Estimates for ideal, clean interfaces

ML-r2SCAN+rVV10 run on TiSi2 (021) [Cmcm] on a CuInTe2 (110) substrate (remark: this method failed a lab check: work of separation) finished: work of separation = 0.9 J/m²
ML-r2SCAN+rVV10 run on Pm-3m PrCd(100) on Cmcm Gd3NbO7(010) (remark: this method failed a lab check: work of separation) finished: work of separation = 1.74 J/m²
ML-r2SCAN+rVV10 run on FePd (001) on a Co2AlSi2 (01-11) substrate finished: work of separation = 5.18 J/m²
ML-r2SCAN+rVV10 run on Al(111) on ZrO2(100) (polar orthorhombic hafnia structure) (remark: this method failed a lab check: a work of adhesion's change between two substrates) finished: work of separation = 1.26 J/m²